Estimated by a model fitted to DFT

With surrogate r2SCAN+rVV10, we obtain for Fm-3m ZrN(100) on Pnma HfSi(110) a work of separation W_sep of 1.93 J m-2.

With surrogate r2SCAN+rVV10, we obtain for an orthorhombic PtSi(101)/tetragonal Ba2HfS4(110) stack (remark: this method failed a lab check: work of separation) a work of separation W_sep of 1.19 J m-2.

With surrogate r2SCAN+rVV10, we obtain for Cmcm YSi(111) on R-3m Al4C3(0001) (remark: this method failed a lab check: work of separation) a work of separation W_sep of 1.11 J m-2.

With surrogate r2SCAN+rVV10, we obtain for a cubic TaC(100)/orthorhombic Pb3O4(100) stack (remark: this method failed a lab check: work of separation) a work of separation W_sep of 2.33 J m-2.